Values estimated by a neural network for known or invented materials (not first-principles results)

| Compound | Symmetry | Theory | Remark | Highest-frequency Γ mode without LO–TO splitting [cm^-1] |
|---|---|---|---|---|
| rhombohedral Hg5Ni3O8 | R-3m, #166 | ML-DFT (r2SCAN) | without LO-TO splitting | 605 |
| monoclinic Mg3(AsO4)2·2H2O | C2/c, #15 | ML-DFT (r2SCAN) | without LO-TO splitting | 3586 |